Output of a DFT surrogate (not first-principles results)

Formula	Theory	Remark	Formation energy [eV/atom]
amorphous Si51Al42Nb7 oxynitride with 50% N	ML-r²SCAN+rVV10	a learned potential made the glass	-2.05